Rough figures, taken from calculations and perturbed at random.

Within approximate DFT-r2SCAN, the segregation energy (from the interior of GaAs) for Cd in place of Ga or In at the interface of In0.5Ga0.5P on GaAs(001) (1.56×10¹⁴ per cm²) comes to about -0.2 eV.
Estimated hole barrier for 1L-PdSe2/TiS2 (remark: this method failed a lab check: a barrier's change between two contacts, against spectra) (approximate r²SCAN+rVV10 with HSE06 band edges): about 0.7 eV.
Approximate r²SCAN+rVV10 with HSE06 band edges predicts the electron barrier from the lower sheet into the upper for a vertical WSe2/BiTeI heterostructure of monolayers to be about 1.44 eV.
The approximate DFT-r2SCAN value of the migration barrier (along [1 0 1]) for diffusion of the Sn_Ti-V_Ti complex in titanium disilicide (#70, C54) is 4.0 eV.
The entry for a vertical LaOCl/Sb2Te3 heterostructure of monolayers records the approximate r²SCAN+rVV10 with HSE06 band edges electron barrier from the lower sheet into the upper as about 2.35 eV.
Evaluating the segregation energy from the bulk for As for Si in the film (site 8, with 3 Ti, 1 Ge and 1 Si as neighbours) at a contact of amorphous Ti0.50(Si,Ge)0.50 on Si0.5Ge0.5, sample 7 with approximate HSE06+SOC gives -1.3 eV.
If you need the valence offset (film less substrate) for F-43m CdS(111)A on P-3m1 Ge2As2Te5(0001), approximate r²SCAN+rVV10 with HSE06 band edges gives -0.73 eV.
The lowest energy found relative to the nearest pair (charge +2, 4.54 Å apart) obtained with approximate DFT-r2SCAN for O on N's site next to Si on Ga's site in wurtzite GaN (P63mc) is about -0.37 eV.
Within approximate PBE0, the transition level above valence band (+4/0) for a sulfur substitutional on oxygen neighboring a silicon substitutional on hafnium in baddeleyite-type hafnium(IV) oxide (remark: S_O–Si_Hf(+4) has rearranged away from the named sites; a level of S_O–Si_Hf may be missing) comes to 2.48 eV.
Estimated segregation energy (from the interior of Ge) for the Cu interstitial at the interface between Ge and the Si(110) substrate (1.59×10¹⁴/cm²) (remark: another sort of site lies lower) (approximate DFT-HSE06): -0.24 eV.
In the approximate r²SCAN with HSE06 band edges description of a ScB12 contact to InGaP2(110) (remark: this method failed its lab check), the hole barrier is 1.3 eV.
The segregation energy (from the interior of In0.5Al0.5As) for the Ge-for-Al or Ge-for-In substitution at the heterointerface of In0.5Al0.5As on (001)-oriented InP (1.43×10¹⁴/cm²), according to approximate DFT-HSE06, is 0.03 eV.
For PtSeS on PtSTe (remark: this method failed a lab check: barrier for holes), we find the approximate r²SCAN+rVV10 with HSE06 band edges hole barrier from the lower sheet into the upper to be 1.04 eV.
Evaluating the work of separation for a Si(111)/InVO4(010) stack with approximate r²SCAN+rVV10 gives 2.8 J/m².
Going by approximate DFT-HSE06, the segregation energy (from the interior of Si) for substitutional Zn on Ge or Si sites at the Si/Si0.75Ge0.25(001) heterointerface (1.66×10¹⁴/cm²) (remark: the alloy is an ordered stand-in) should be about -0.4 eV.
Within the approximate DFT-r2SCAN approximation, the lowest energy found relative to the nearest pair (charge 0, 4.26 Å apart) for a carbon substitutional on oxygen neighboring a vacancy on the oxygen sublattice in baddeleyite-type hafnium(IV) oxide takes the value about 0.9 eV.
When a gallium substitutional on phosphorus in zinc-blende indium monophosphide (#216) (remark: Ga_P(+1) can rearrange into a lower defect) is treated with approximate DFT-HSE06, the transition level below conduction band (+4/+1) is about 1.87 eV.
The value we adopt for the approximate HSE06+SOC hole barrier from the first layer into the second of the AlGaP (Al content 12.5%)/GaAsP (P content 93.75%) interface, (001) orientation, at the in-plane lattice constant of GaP is about -0.23 eV.
